Crystal & Symmetry & Functional & Result \\
\hline
Mg7TaN8 & Fm-3m & ML-r²SCAN & plasma frequency 2.5 eV \\
Sc$_{3}$Pt$_{2}$Ti$_{9}$ & Immm, #71 & ML-r²SCAN & plasma frequency 2.0 eV \\
Ti$_{2}$FeP & P2$_{1}$/m, #11 & ML-r²SCAN & plasma frequency 2.3 eV \\
CaAgPt$_{2}$ & Pnma, #62 & ML-r²SCAN & plasma frequency 3.5 eV \\
Ca$_{2}$Sc$_{5}$Ga$_{6}$Pd$_{12}$Rh$_{12}$ & I4/mmm, #139 & ML-r²SCAN & plasma frequency 3.4 eV \\
V$_{2}$ZnPd$_{9}$ & Pmn2$_{1}$, #31 & ML-r²SCAN & plasma frequency 2.6 eV \\
Ra3Hf2Ga3Fe4Sn3 & Cm & ML-r²SCAN & plasma frequency 1.6 eV \\
Ba$_{2}$Ni$_{2}$Sn & P-3m1, #164 & ML-r2SCAN, from the Fermi surface & mean plasma frequency 3.2 eV \\
Y6Hf5Al & Cmmm & ML-r²SCAN & plasma frequency 2.4 eV \\
Fe$_{9}$CoNiRh$_{7}$W$_{2}$ & Amm2, #38 & ML-r²SCAN & plasma frequency 3.2 eV \\
La$_{12}$Nb$_{6}$SbAsSe$_{4}$ & I-42m, #121 & ML-r2SCAN+rVV10 & plasma frequency 1.7 eV \\
CoNiPd & C2/m, #12 & ML-r²SCAN & plasma frequency 5.9 eV \\
NiAgPd2 & P-3m1 & ML-r²SCAN & plasma frequency 6.1 eV \\
La$_{5}$Pt$_{4}$Pd & P4/mmm, #123 & ML-r²SCAN & plasma frequency 5.3 eV \\
PdIn$_{4}$ & P4/nbm, #125 & ML-r²SCAN & plasma frequency 6.4 eV \\
Zr$_{6}$SiSb$_{2}$ & P-6, #174 & ML-r²SCAN & plasma frequency 1.8 eV \\
V$_{14}$Ga$_{3}$Ge$_{3}$ & P2/m, #10 & ML-r²SCAN & plasma frequency 1.7 eV \\
LaHf4Al2Ru2N6 & P-6m2 & ML-r²SCAN & plasma frequency 3.1 eV \\
ZrAuS$_{2}$ & P321, #150 & ML-r²SCAN & plasma frequency 2.3 eV \\
PtOsGe$_{4}$ & I4/mcm, #140 & an ML model of the bands' velocities (r2SCAN, with PBEsol's spin-orbit correction) & plasma energy in r2SCAN 3.2 eV \\
Sc3CuPd8Pt & P-62m & ML-r2SCAN, from the Fermi surface & mean plasma frequency 3.7 eV \\
Ca$_{2}$Ni$_{3}$N$_{9}$ & C2/c, #15 & ML-r²SCAN & plasma frequency 1.5 eV \\
SrLaMg$_{6}$Ge$_{4}$ & Cc, #9 & ML-r²SCAN & plasma frequency 1.7 eV \\
NiPd$_{2}$Ga$_{4}$ & I4/mmm, #139 & ML-r²SCAN & plasma frequency 6.3 eV \\